Machine-learning estimates, not calculations

| compound | symmetry | case | method | result |
|---|---|---|---|---|
| α-quartz SiO2 | - | P substituting for Si next to Sc in place of one Si atom | ML-HSE06 | binding energy associated with P_Si(+1) + Sc_Si(-1) → P_Si–Sc_Si(0) 1.51 eV |
| β-Si3N4 | - | Fe occupying one Si site directly beside the Mg-on-Si substitution | ML-HSE06 | binding energy of the pair in charge state 0 1.01 eV |
| zinc-blende GaAs | - | Sr substituting for Ga as a nearest neighbour of the Mn_Ga substitutional defect | estimated HSE06 | charge-conserving binding energy for Mn_Ga(+1) + Sr_Ga(0) → Mn_Ga–Sr_Ga(+1) 0.44 eV |
| CdTe | F-43m | Mo interstitial [+4], zinc-blende | ML-estimated r2SCAN | rate-limiting migration barrier 1.29 eV |